| crystal | method | remark | conduction-band edge of the second layer above that of the first layer [eV] |
|---|---|---|---|
| sodium tantalate/strontium titanate interface, pseudomorphic on Sr<sub>0.5</sub>Pb<sub>0.5</sub>Zr<sub>0.25</sub>Sn<sub>0.75</sub>O<sub>3</sub>(001) | an ML model of a dielectric-dependent hybrid with spin–orbit coupling | this method failed a lab check | -0.33 |
| yttrium indium oxide/sodium antimonate interface, pseudomorphic on KSbO<sub>3</sub>(001) | an ML model of a dielectric-dependent hybrid with spin–orbit coupling | this method failed a lab check | -2.56 |
| β-Ga<sub>2</sub>O<sub>3</sub>/β-Al<sub>0.75</sub>In<sub>0.5</sub>Ga<sub>0.75</sub>O<sub>3</sub> interface, pseudomorphic on β-Al<sub>1.5</sub>Ga<sub>0.5</sub>O<sub>3</sub>(−201) | an ML model of a dielectric-dependent hybrid with spin–orbit coupling | this method failed a lab check | 0.08 |
| β-Al0.5In0.25Ga1.25O3/β-Al1.5In0.5O3 on β-Al0.25Ga1.75O3(−201) | an ML model of a dielectric-dependent hybrid with spin–orbit coupling | this method failed a lab check | 0.71 |
| calcium zirconate/potassium niobate interface, pseudomorphic on CaHfO<sub>3</sub>(001) | an ML model of a dielectric-dependent hybrid with spin–orbit coupling | this method failed a lab check | -2.81 |
| LaAl<sub>0.75</sub>Lu<sub>0.25</sub>O<sub>3</sub>/silver niobate interface, pseudomorphic on SrTiO<sub>3</sub>(001) | an ML model of a dielectric-dependent hybrid with spin–orbit coupling | this method failed a lab check | -3.31 |
| β-Ga<sub>2</sub>O<sub>3</sub>/β-(Al<sub>0.125</sub>Ga<sub>0.875</sub>)<sub>2</sub>O<sub>3</sub> interface, pseudomorphic on β-Al<sub>0.5</sub>In<sub>0.25</sub>Ga<sub>1.25</sub>O<sub>3</sub>(010) | an ML model of a dielectric-dependent hybrid with spin–orbit coupling | this method failed a lab check | 0.23 |
| Sr<sub>0.5</sub>Pb<sub>0.5</sub>SnO<sub>3</sub>/LaAl<sub>0.5</sub>Y<sub>0.5</sub>O<sub>3</sub> interface, pseudomorphic on SrZr<sub>0.75</sub>Sn<sub>0.25</sub>O<sub>3</sub>(001) | an ML model of a dielectric-dependent hybrid with spin–orbit coupling | this method failed a lab check | 2.99 |
| La<sub>0.5</sub>Bi<sub>0.5</sub>AlO<sub>3</sub>/EuHfO<sub>3</sub> interface, pseudomorphic on LSAT(001) | an ML model of a dielectric-dependent hybrid with spin–orbit coupling | this method failed a lab check | 0.93 |
| β-AlGaO<sub>3</sub>/β-AlIn<sub>0.25</sub>Ga<sub>0.75</sub>O<sub>3</sub> interface, pseudomorphic on β-Al<sub>2</sub>O<sub>3</sub>(001) | an ML model of a dielectric-dependent hybrid with spin–orbit coupling | this method failed a lab check | -0.50 |
| β-(In<sub>0.25</sub>Ga<sub>0.75</sub>)<sub>2</sub>O<sub>3</sub>/β-(In<sub>0.125</sub>Ga<sub>0.875</sub>)<sub>2</sub>O<sub>3</sub> interface, pseudomorphic on β-In<sub>0.25</sub>Ga<sub>1.75</sub>O<sub>3</sub>(010) | an ML model of a dielectric-dependent hybrid with spin–orbit coupling | this method failed a lab check | 0.22 |
| Sr<sub>0.5</sub>Ca<sub>0.5</sub>HfO<sub>3</sub>/sodium antimonate interface, pseudomorphic on LaAlO<sub>3</sub>(001) | an ML model of a dielectric-dependent hybrid with spin–orbit coupling | this method failed a lab check | -3.09 |
| PbZr<sub>0.25</sub>Sn<sub>0.75</sub>O<sub>3</sub>/PbHf<sub>0.5</sub>Ti<sub>0.5</sub>O<sub>3</sub> interface, pseudomorphic on LaInO<sub>3</sub>(001) | an ML model of a dielectric-dependent hybrid with spin–orbit coupling | this method failed a lab check | -0.01 |
| BiGa<sub>0.75</sub>Sc<sub>0.25</sub>O<sub>3</sub>/sodium antimonate interface, pseudomorphic on SrZrO<sub>3</sub>(001) | an ML model of a dielectric-dependent hybrid with spin–orbit coupling | this method failed a lab check | -1.79 |
| KNbO3/PbSnO3 on Sr0.5Pb0.5Hf0.75Sn0.25O3(001) | an ML model of a dielectric-dependent hybrid with spin–orbit coupling | this method failed a lab check | 0.54 |
| KNbO3/NaTaO3 on LaGaO3(001) | an ML model of a dielectric-dependent hybrid with spin–orbit coupling | this method failed a lab check | 1.17 |